According to ML-DFT (r2SCAN), the Fe7InN2(110) surface in #225 has a WF of 4.2 eV.
According to ML-DFT (r2SCAN), the (101) surface of V3CrGe4 in Pmn21 has a WF of 4.6 eV.
According to ML-DFT (r2SCAN), the (001) surface of Zr2NaH3 in P4/nmm has a WF of 2.6 eV.
According to ML-DFT (r2SCAN), the Ti2Zr(11-2) surface in #12 has a WF of 4.1 eV.
According to ML-DFT (r2SCAN), the B6IrRe2(021) surface in #63 has a WF of 5.1 eV.
At the ML-r²SCAN+rVV10 level, the AuHf6Hg(111) surface in #200 shows a WF of 3.7 eV.
According to ML-DFT (r2SCAN), the (110) surface of FePb2Sb in P4/nmm has a WF of 4.0 eV.
At the ML-DFT (PBEsol) level, the (101) surface of ScTi4Mn2 in I4/mmm shows a WF of 3.6 eV.
According to ML-DFT (r2SCAN), the (104) surface of FeRh2Pt in P4/mmm has a WF of 5.0 eV.
According to ML-DFT (PBEsol), the GePt2Ti(110) surface in #123 has a WF of 4.6 eV.
According to ML-r²SCAN+rVV10, the AuBa2Se(010) surface in #63 has a WF of 2.3 eV.
According to ML-DFT-LDA, the CW9(102) surface in #38 has a WF of 4.9 eV.
At the ML-DFT (r2SCAN) level, the (10-14) surface of Ti4AgO2 in R-3m shows a WF of 3.5 eV.
At the ML-DFT (r2SCAN) level, the Sb3Tc5(201) surface in #55 shows a WF of 4.5 eV.
According to ML-DFT (r2SCAN), the Rh5Ti(131) surface in #65 has a WF of 4.9 eV.
At the ML-DFT (r2SCAN) level, the BiLiYb(010) surface in #62 shows a WF of 3.2 eV.
According to ML-DFT (r2SCAN), the (001) surface of CsPd2Rh2O8 in Cmcm has a WF of 3.4 eV.
According to ML-DFT (r2SCAN), the (213) surface of LiIr4Al3 in I4/mmm has a WF of 4.4 eV.
According to ML-DFT (r2SCAN), the LaPt5(11-21) surface in #191 has a WF of 4.6 eV.
According to ML-DFT (r2SCAN), the (102) surface of Ni3Au2Co in P4/mmm has a WF of 4.8 eV.
At the ML-r²SCAN+rVV10 level, the Ag3P4Th(201) surface in #65 shows a WF of 4.4 eV.
At the ML-DFT (r2SCAN) level, the (010) surface of Sr3Bi20Os3O37 in Pmmn shows a WF of 3.4 eV.
According to ML-DFT (r2SCAN), the CRh(112) surface in #141 has a WF of 5.1 eV.
At the ML-DFT (r2SCAN) level, the (102) surface of BiPtO4 in P2/m shows a WF of 6.1 eV.